Approximate values from a learned model for possibly hypothetical materials (not first-principles results):

Task: estimate the ML-r2SCAN result for HgBaTe2 (Pna21) (at 300 K).
Answer: lattice contribution to thermal conductivity in the isotopically pure limit 0.30 W/m-K

Task: estimate the ML-r2SCAN result for RbZr<sub>4</sub>O<sub>16</sub>As<sub>3</sub> (P-42m, No. 111) (temperature: 300).
Answer: lattice contribution to the thermal conductivity at 300 K (directional average, single isotope per element, r2SCAN + BTE) 1.9 W/m-K

Task: estimate the ML-r²SCAN+U result for Zn<sub>3</sub>Sn<sub>3</sub>B<sub>2</sub>Mo<sub>7</sub>O<sub>24</sub> (P2<sub>1</sub>, No. 4) (at 300 K).
Answer: lattice contribution to thermal conductivity in the isotopically pure limit 3.2 W/m-K

Q: What does ML-r²SCAN+U give for BaCo(SeO4)2 (R-3) (at 300 K)?
A: The lattice contribution to thermal conductivity in the isotopically pure limit is 2.2 W/m-K.

Task: estimate the ML-r²SCAN+rVV10 result for AlMgLiP<sub>2</sub> (I-4, No. 82) (at 300 K).
Answer: lattice contribution to thermal conductivity in the isotopically pure limit 13 W/m-K

Q: What does ML-r²SCAN+rVV10 give for Ce<sub>2</sub>Ge<sub>2</sub>Te<sub>5</sub> (R3m, No. 160) (at 300 K)?
A: The lattice contribution to thermal conductivity in the isotopically pure limit is 1.5 W/m-K.

Task: estimate the ML-r2SCAN result for NaMgGaTe3 (I-4).
Answer: lattice contribution to the thermal conductivity at 300 K (directional average, single isotope per element, r2SCAN + BTE) 1.2 W/m-K

Task: estimate the ML-r2SCAN result for SrRuVO6 (P3) (at 300 K).
Answer: lattice contribution to thermal conductivity in the isotopically pure limit 4 W/m-K